Estimated by a model fitted to DFT

compound; symmetry; system; theory; result
HfO2; Pca21; interstitial H next to interstitial Ni; ML-HSE06; binding energy ((H_i-Ni_i) (q = -1) formed from H_i (q = -1) + Ni_i (q = 0), energy released on pairing) 0.47 eV
alpha-SnO; -; complex of manganese on the tin site and germanium on the tin site; ML-estimated HSE06; binding energy (neutral pair from neutral constituents, energy released on pairing) 0.01 eV
c-Si; -; complex of the vanadium interstitial and a nickel substitutional; surrogate HSE06; binding energy ((Ni_Si-vanadium_i) (q = +2) formed from Ni_Si (q = 0) + vanadium_i (q = +2), energy released on pairing) 0.85 eV
rhombohedral perovskite LaAlO3; -; complex of tantalum on the aluminum site and nickel on the lanthanum site; surrogate HSE06; binding energy ((Ni_La-Ta_Al) (q = +3) formed from Ni_La (q = +1) + Ta_Al (q = +2), energy released on pairing) 0.16 eV
ordered Hf0.5Zr0.5O2; Pc; complex of the carbon interstitial and tellurium on the oxygen site, ordered alloy; estimated HSE06; binding energy ((Te_O-C_i) (q = +4) formed from Te_O (q = 0) + C_i (q = +4), energy released on pairing) 0.7 eV
2H-MoS2; P63/mmc; complex of the oxygen interstitial and a molybdenum monovacancy; estimated HSE06; binding energy ((V_Mo-O_i) (q = -1) formed from V_Mo (q = -1) + O_i (q = 0), energy released on pairing) 0.83 eV
beta-Si3N4; P63/m; Ga on Si's site next to interstitial O; ML-predicted HSE06; binding energy (neutral pair from neutral constituents, energy released on pairing) 0.49 eV
4H-SiC; P63mc; complex of the lithium interstitial and platinum on the carbon site; ML-estimated HSE06; binding energy ((Pt_C-Li_i) (q = +2) formed from Pt_C (q = +1) + Li_i (q = +1), energy released on pairing) 0.29 eV
diamond-cubic Ge; Fd-3m; Cl on Ge's site next to Sb on Ge's site; surrogate HSE06; binding energy (Fermi energy at mid-gap, energy released on pairing) 0.7 eV
InGaZnO4; P2/m; Fe on Zn's site next to Mg on In's site, an ordered alloy; estimated HSE06; binding energy (neutral pair from neutral constituents, energy released on pairing) 2.08 eV
c-In2O3; -; complex of the fluorine interstitial and an oxygen monovacancy; ML-HSE06; binding energy (neutral pair from neutral constituents, energy released on pairing) 3.04 eV
2H-WSe2; -; complex of niobium on the tungsten site and niobium on the tungsten site; ML-estimated HSE06; binding energy ((Nb_W-Nb_W) (q = -1) formed from Nb_W (q = -1) + Nb_W (q = -1) + h⁺, energy released on pairing) -0.16 eV